SnSe6Cl2 (C2/m) by ML-r2SCAN+rVV10 (remark: without LO-TO splitting) → highest zone-center phonon 284 cm-1